{"formula": "amorphous yttrium titanium tantalum silicon oxide (Ti/(Y+Ti+Ta+Si) = 0.35, Ta/(Y+Ti+Ta+Si) = 0.08, Si/(Y+Ti+Ta+Si) = 0.08)", "xc": "ML-DFT-r2SCAN", "remark": "a learned potential made the glass", "estimated bandgap energy with band tails included [eV]": 3.41}
{"formula": "a-Te-As-Sb (33 at.% As and 28 at.% Sb, balance Te)", "xc": "ML-r2SCAN+D3", "remark": "a learned potential made the glass", "estimated E_g (without band tails) [eV]": 0.98}
{"formula": "amorphous lanthanum silicon titanium oxide (Si/(La+Si+Ti) = 0.37, Ti/(La+Si+Ti) = 0.07)", "xc": "ML-DFT-HSE06", "remark": "a learned potential made the glass", "estimated bandgap energy with band tails included [eV]": 5.19}
{"formula": "a-S-Ge-Sb-Si (19 at.% Ge, 18 at.% Sb and 13 at.% Si, balance S)", "xc": "ML-r2SCAN+D3", "remark": "a learned potential made the glass", "estimated E_g (without band tails) [eV]": 1.71}
{"formula": "amorphous silicon scandium magnesium oxide (Sc/(Si+Sc+Mg) = 0.36, Mg/(Si+Sc+Mg) = 0.09)", "xc": "ML-DFT-HSE06", "remark": "a learned potential made the glass", "estimated bandgap energy with band tails included [eV]": 5.57}
{"formula": "a-SiYLaON (14.2 at.% Si, 13 at.% Y, 12.2 at.% La, 49 at.% O and 11.5 at.% N)", "xc": "ML-DFT-HSE06", "remark": "a learned potential made the glass", "estimated bandgap energy with band tails included [eV]": 4.28}
{"formula": "amorphous Al49Ta32Si19 oxide", "xc": "ML-DFT-HSE06", "remark": "a learned potential made the glass", "estimated bandgap energy with band tails included [eV]": 4.96}
{"formula": "amorphous Ga62Be24Ta14 oxynitride with 17% N", "xc": "ML-DFT-r2SCAN", "remark": "a learned potential made the glass", "estimated bandgap energy with band tails included [eV]": 3.00}